Estimates, from a fitted model

Columns: ML-estimated band gap [eV]; ML-estimated volume per atom [Å^3]
EuHoCu0.95Ag0.05Se3 = 1.8 24.1
Li16YCrTe2N7 = 1.9 11.91
TbAgSe4 = 1.3 24.2
TiSn2Se3.3S0.7 [P42/mbc] = 0.56 24.8
Mn0.04Sr0.96O = 4.4 16.88
Bi2Te2S0.15Se0.85 = 0.27 31.9
In0.88Ag0.12Se = 1.0 26.3
Cu2ZnSn0.03Ge0.97S4 = 2.1 18.80
ZnFe2Se4 = 0.52 21.3
Na2BaNb2Se11 = 1.5 27.1
Co0.5Cu0.5F2 = 4.0 11.55
PbZr0.32Ti0.68O3 = 3.8 13.33
Y1.2Gd0.8O3 = 5.5 15.12
Rb3Sb0.94Ge0.06Se4 = 2.0 35.7
H6O16Rb2S3Zn3 = 6.2 11.52
CsBe2Bi3O7 = 3.0 16.41
RbMgLaO3 = 5.3 16.19
HgRh2S4 = 1.1 18.48
Zn3(AsS4)2 [P-4n2] = 2.3 22.1
Cl0.1F0.9 = 6.0 13.76
ordered Al1.5Ga0.5S3 = 3.6 21.0
Na0.6Rb1.4VAgS4 [Fddd] = 1.7 26.7
NdWO3 = 0.62 12.62
Cs1.3Rb0.7AgLuCl6 = 5.0 30.2
MgBa2P2S8 = 3.6 25.3
Al0.6Ga1.4MgS4 = 3.6 20.4
BaHf0.6Zr0.4S3 = 1.8 24.5
RbZrCuO3 = 3.0 16.82
K1.38Rb0.62SiS3 = 3.6 27.8
Sb0.85Al0.15PO4 = 4.6 13.52
ZrO3 = 4.7 11.56
K6Eu3Sn5Te4Se24 = 1.3 30.3